Properties predicted by machine learning for known or invented materials (not simulated directly)

| Compound | Symmetry | Method | Estimated energy band gap [eV] |
|---|---|---|---|
| S10H20I2N4Pd | P21/c | ML-HSE | 2.10 |
| CsBaSi2NH6F22 | P1 | ML-GW (G0W0@r2SCAN) | 10.51 |